Estimated by a model fitted to DFT

{"formula": "Ir2Si (001) (Pnma)/Ca (111) (Fm-3m) junction", "xc": "surrogate r2SCAN+rVV10", "separation work [J m⁻²]": 3.13}
{"formula": "WSi2 (110) (I4/mmm)/PbSb2O6 (11-20) (P-31m) junction", "xc": "surrogate r2SCAN+rVV10", "remark": "this method failed a lab check: work of separation", "separation work [J m⁻²]": 2.43}